Machine-learning estimates, not calculations

* HfO₂ in Pca2₁, Li-Hf pair (Li_Hf–Hf_O): surrogate HSE06 (remark: shallow levels aren't counted) transition level (1+/1-) below Ec 2.06 eV